# Predictions of a model fitted to DFT for possibly hypothetical materials (not calculations)

a-Ge49Se38Te13 | ML-HSE (remark: a learned potential made the glass) | predicted energy gap excluding band tails 1.6 eV
Ba6 Mo2 O25 Sr4 W3 (P-1) | ML-r2SCAN+rVV10 | modulus of rigidity 46 GPa
AlIn/SiO2 stack | ML-r²SCAN (remark: a learned potential made the glass; this method failed a lab check) | effective workfunction Φ_eff 4.0 eV
P4O10 (R3), (01-12) surface | ML-r²SCAN | surface formation energy 0.6 J/m²